Predictions of a model fitted to DFT for materials that may not exist (not first-principles results):

a-SiO2/(Nb,Y)O_x/a-HfO2 (Nb:Y = 75:25 in the interlayer); ML-r²SCAN (remark: a learned potential made the glass; this method failed a lab check; the HfO2 is largely crystalline); V_th shift: -0.183 V
interface between crystalline Cr3ZrN4 and amorphous hafnium oxide; ML-r²SCAN (remark: a learned potential made the glass); work per unit area to separate the interface without relaxation: 2.12 J m⁻²